Neural-network predictions for materials that may not exist (not calculations):

Crystal & Space group & Case & Method & Remark & Result \\
\hline
Ba3Li4Th15Sb4N9 & R-3m & (02-21) surface & ML-r2SCAN+rVV10 & - & specific surface energy 0.98 J m-2 \\
crystalline CoC/a-Al$_{2}$O$_{3}$ gate stack & - & - & ML-r2SCAN meta-GGA & a learned potential made the glass; this method failed a lab check & effective workfunction Φ$_{eff}$ 4.50 eV \\
Nb$_{3}$Si$_{2}$ & P4/mbm & - & ML-r2SCAN meta-GGA & - & mean linear CTE at 300 K 6.7 10⁻⁶/K \\
I-4 ZnIn2Se4(100) on I4/mmm Ba4Sb2O(001) & - & - & ML-r2SCAN+rVV10 with HSE06 band edges & - & valence band offset ΔE$_{v}$ (positive if lower in Ba$_{4}$Sb$_{2}$O) -1.69 eV \\
amorphous Cu93B7 oxynitride with 53% N & - & - & ML-r2SCAN with HSE06's shift & a learned potential made the glass; this method failed a lab check & predicted E$_{g}$ (Tauc) 2.36 eV \\
manganese metal & P4$_{1}$32 & isolated Mg impurity & ML-r2SCAN meta-GGA & - & solution enthalpy referenced to the pure solute element 0.41 eV \\
Mn5OSe4 & P21/c & - & ML-r2SCAN meta-GGA & - & ΔH$_{f}$ -1.04 eV/atom \\
Zr2CrCo3 & R-3m & - & ML-r2SCAN meta-GGA & - & predicted electronic band gap 0.00 eV \\
YAl3Ge3 & P63/mmc & - & ML-r2SCAN meta-GGA & - & unscreened plasma frequency 1.59 eV \\
Si$_{0.95}$Al$_{0.05}$O$_{1.77}$N$_{0.13}$ glass & - & - & ML-r2SCAN+rVV10 & a learned potential made the glass & mass density (ρ) 2.31 g/cm3 \\
CoNi$_{3}$Pt$_{2}$ & P4/mmm & - & ML-r2SCAN meta-GGA & - & elastic shear modulus 99 GPa \\
NaMo$_{2}$Se$_{2}$Cl$_{6}$ & C2/m & - & ML-r2SCAN+U+rVV10 & without LO-TO splitting & highest optical phonon frequency at Γ 331 cm-1 \\
amorphous Ni50Hf50 oxide & - & - & ML-r2SCAN+rVV10 & a learned potential made the glass & modulus of elasticity 133 GPa \\
Gd$_{2}$CoMnO$_{6}$ & R$\bar{3}$ & - & ML-r2SCAN+U & without LO-TO splitting & highest optical phonon frequency at Γ 647 cm-1 \\
YBi$_{17}$Sc$_{6}$O$_{36}$(011) slab & P1 & - & ML-r2SCAN meta-GGA & - & specific surface energy 0.63 J m-2 \\
MgB$_{2}$C$_{2}$ & I4/mcm & - & ML-r2SCAN meta-GGA & - & high-frequency dielectric constant 9.3 \\